Surrogate-model predictions

{"compound": "AuZn(100) (Pm-3m) on top of TiSi2(010) (Fddd)", "method": "ML-r2SCAN+rVV10", "interfacial work of separation [J/m^2]": 2.4}
{"compound": "Na(110) (Im-3m) on top of MgO(100) (Fm-3m)", "method": "ML-r2SCAN+rVV10", "remark": "this method failed a lab check: work of separation", "interfacial work of separation [J/m^2]": 0.2}
{"compound": "Mg(10-11) (P6_3/mmc) on top of Ti2C(100) (Fd-3m)", "method": "ML-r2SCAN+rVV10", "interfacial work of separation [J/m^2]": 2.4}
{"compound": "MgSc2S4(100) (Fd-3m) on top of Ga4GeO8(20-1) (C2/m)", "method": "ML-r2SCAN+rVV10", "interfacial work of separation [J/m^2]": 1.5}
{"compound": "Ru(0001) (P6_3/mmc) on top of MoTe2(0001) (P6_3/mmc)", "method": "ML-r2SCAN+rVV10", "remark": "this method failed a lab check: work of separation", "interfacial work of separation [J/m^2]": 1.6}
{"compound": "LaTe(100) (Fm-3m) on top of Sc4C3(100) (I-43d)", "method": "ML-r2SCAN+rVV10", "remark": "this method failed a lab check: work of separation", "interfacial work of separation [J/m^2]": 1.2}
{"compound": "LaSeF(0001) (P6_3/mmc) on top of GeSb2Te4(0001) (R-3m)", "method": "ML-r2SCAN+rVV10", "interfacial work of separation [J/m^2]": 0.3}
{"compound": "P63/mcm Sc5Si3(10-10) on Fm-3m ScAs(100)", "method": "ML-r2SCAN+rVV10", "interfacial work of separation [J/m^2]": 1.9}